# Machine-learning estimates for known or invented materials

At the ML-r2SCAN level, AgCo2Se4 in Fd-3m shows a bulk modulus of 95 GPa. According to ML-r2SCAN, Y3NiRh2 in P-3m1 has a room-temperature resistivity of 12.2 micro-ohm cm.